Estimated by a model fitted to DFT

Formula, Method, Remark, Work of separation W_sep [J/m2]
Ni₂Si(001) (Pnma) grown on ZrSi₂(001) (Cmcm), estimated r²SCAN+rVV10, -, 3.76
W(100) (Im3̄m) grown on LaSb(100) (Fm3̄m), estimated r²SCAN+rVV10, -, 3.22
Cmce Ga(001) on I41/amd TiO2(112), estimated r²SCAN+rVV10, this method failed a lab check: work of separation, 0.47
Ni₃P(110) (I4̄) grown on LaGa₂(0001) (P6/mmm), estimated r²SCAN+rVV10, -, 2.7
Pm-3m HfRu(110) on P4/mmm TaRu(110), estimated r²SCAN+rVV10, -, 5.01
SrWO₄(101) (I4₁/a) grown on NbBO₄(110) (I4₁/amd), estimated r²SCAN+rVV10, -, 0.31
P4/mmm NbRu(111) on Fm-3m PbS(100), estimated r²SCAN+rVV10, this method failed a lab check: work of separation, 2.37
Nb₃Sn(110) (Pm3̄n) grown on NdSb(100) (Fm3̄m), estimated r²SCAN+rVV10, -, 2.22
Ge₂ON₂(100) (Cmc2₁) grown on GaN(112̄0) (P6₃mc), estimated r²SCAN+rVV10, -, 2.2
Fd-3m YNi2(110) on P63/mmc Ru(10-11), estimated r²SCAN+rVV10, -, 4.62
Ni₃P(110) (I4̄) grown on LuPd(111) (Pm3̄m), estimated r²SCAN+rVV10, -, 2.75
Ni₂Si(100) (Pnma) grown on HfO₂(001) (P4₂/nmc), estimated r²SCAN+rVV10, this method failed a lab check: work of separation, 1.62
Pnma Sb2Se3(100) on Pnma LaInO3(100), estimated r²SCAN+rVV10, -, 0.62
ThCu₂P₂(101̄1) (P3̄m1) grown on MgTe(112̄0) (P6₃mc), estimated r²SCAN+rVV10, -, 0.44
Ga₂O₃(100) (C2/m) grown on Cu₂ZnGeTe₄(100) (I4̄), estimated r²SCAN+rVV10, -, 0.23
Mo(100) (Im3̄m) grown on BaMg₂As₂(101̄1) (P3̄m1), estimated r²SCAN+rVV10, this method failed a lab check: work of separation, 1.57
R-3m PtCoO2(0001) on P4/mmm MnPd(001), estimated r²SCAN+rVV10, -, 5.45
Nb₂C(100) (Pnma) grown on LaBr₃(101̄0) (P6₃/m), estimated r²SCAN+rVV10, this method failed a lab check: work of separation, 0.92
Tc(0001) (P6₃/mmc) grown on Ti₂O(011̄1) (P3̄m1), estimated r²SCAN+rVV10, -, 4.11
Pm-3m CsHgF3(100) on R-3m CdCl2(0001), estimated r²SCAN+rVV10, -, 0.3
Fe₃Al(110) (Fm3̄m) grown on LaCu₂(101̄1) (P6/mmm), estimated r²SCAN+rVV10, -, 2.58
WB₂(0001) (P6₃/mmc) grown on Hf₂Ge(112) (I4/mcm), estimated r²SCAN+rVV10, -, 4.56
Ba₅Ta₄O₁₅(0001) (P3̄m1) grown on BeS(111)B (F4̄3m), estimated r²SCAN+rVV10, -, 1.17
NdMg₂(111) (Fd3̄m) grown on HoTe(100) (Fm3̄m), estimated r²SCAN+rVV10, -, 1.32